Q: What does ML-r2SCAN give for a dilute Mg impurity in Ag [No. 194]?
A: The solution energy referenced to the solute's elemental chemical potential is -0.48 eV.

Q: What does ML-r2SCAN+rVV10 give for a dilute Fe impurity in Sb [No. 166]?
A: The solution energy referenced to the solute's elemental chemical potential is 1.74 eV.